Values estimated by a neural network for possibly hypothetical materials (not first-principles results):

Crystal, Functional, Φ(film) − Φ(substrate) [eV]
P21212 Pd7Se4(100) on I41md TaP(001), ML-r2SCAN+rVV10, 0.5
NbSe3 (001) on a WN (10-10) substrate, ML-r2SCAN+rVV10, 0.0